# Properties predicted by machine learning for possibly hypothetical materials (not calculations)

a Fm-3m VN (100)/P4/nmm AgLaOS (001) stack was studied in ML-r2SCAN+rVV10 with HSE06 band edges (remark: this method failed a lab check), where its electron barrier equals 1.43 eV.